Estimated by a model fitted to DFT

surrogate HSE06 hybrid DFT predicts that the complex formed by interstitial nickel and a palladium-for-carbon substitution (Niᵢ–Pd(C)) in 4H-silicon carbide (remark: shallow levels aren't counted) has an E(0/−) - E_VBM of 2.03 eV.

surrogate HSE06 hybrid DFT predicts that the complex formed by interstitial nickel and an aluminum-for-gallium substitution (Niᵢ–Al(Ga)) in gallium arsenide has an Eb for (Al(Ga)-Niᵢ)⁰ from Al(Ga)⁰ + Niᵢ⁰ (energy cost of separating the pair) of 0.11 eV.